Rough figures, taken from calculations and perturbed at random

compound & symmetry & system & theory & result \\
\hline
hafnium oxide (HfO$_{2}$) & Pca2$_{1}$, #29 & strontium on the hafnium site adjacent to yttrium on the hafnium site & approximate HSE06 & transition level above valence band (-1/-3) 1.21 eV \\
α-Al$_{2}$O$_{3}$ & - & germanium on the aluminum site adjacent to yttrium on the aluminum site & approximate HSE06 & binding energy (positive if they attract) (Fermi level at the valence band's top) -0.21 eV \\